| Compound | Symmetry | System | Functional | Remark | Result |
|---|---|---|---|---|---|
| NaTaO3/LaAl0.25Sc0.75O3 heterojunction on a (001) SrTiO3 substrate | - | - | an ML model of a dielectric-dependent hybrid + SOC | this method failed a lab check | electron barrier from the first layer into the second 2.24 eV |
| trigonal AsBaBiO6 | P312 | - | ML-DFT (r2SCAN) | without LO-TO splitting | highest zone-center phonon 653 cm-1 |
| hexagonal In3Ni2Zr3 | P-62m | - | ML-DFT (r2SCAN) | - | plasma frequency 3.14 eV |
| orthorhombic AsAu5In9KSe15 | C222 | - | ML-r2SCAN+rVV10 | - | predicted band gap 0.64 eV |
| triclinic Ge3KP7Th3 | P1 | - | ML-DFT (r2SCAN) | - | electron effective mass 0.54 m_e |
| amorphous ZnO0.73N0.18/GaN | - | - | ML-r2SCAN with hybrid band edges | a learned potential made the glass; this method failed a lab check | electron barrier -0.78 eV |
| amorphous SiO2/HfO2 with a mixed-oxide dipole layer (50% Ce, 50% W) | - | - | ML-DFT (r2SCAN) | a learned potential made the glass; this method failed a lab check; the HfO2 is largely crystalline | threshold shift -0.474 V |
| orthorhombic AlBa2LuSe5 | Cmc2_1 | - | ML-hybrid DFT (HSE06) | - | predicted band gap 2.46 eV |
| lanthanum hafnium zirconium oxynitride glass (La0.79Hf0.12Zr0.09O0.673N0.621) | - | - | ML-r2SCAN+rVV10 | a learned potential made the glass | formation energy -2.59 eV/atom |
| VFe3Zn2 | P-3m1 | (11-20) surface | ML-RPBE | - | adsorption energy of C by RPBE 1.40 eV |
| monoclinic BaMg2Sr6(20-1) slab | C2/m | - | ML-DFT (r2SCAN) | - | work function 2.68 eV |
| YTlTe3Se | P4/nbm | - | ML-r2SCAN+rVV10 | - | mean lattice thermal conductivity with one isotope of each element at 300 K by the Boltzmann equation in r2SCAN 0.64 W/(m K) |
| orthorhombic F7HgSb | Pnma | - | ML-r2SCAN+rVV10 | - | bulk modulus 29.5 GPa |
| monoclinic As3Ba7GaPSb | Cc | - | ML-r2SCAN+rVV10 | - | electron effective mass 0.85 m_e |
| triclinic La(CH3ON)2(HCO2)3 | P-1 | - | ML-DFT (r2SCAN) | - | hole mass 9.6 m_e |
| AlP/In0.125Al0.1875Ga0.6875As heterojunction on a (001) AlP substrate | - | - | ML-HSE06 + SOC | this method failed a lab check | electron barrier from the first layer into the second 0.44 eV |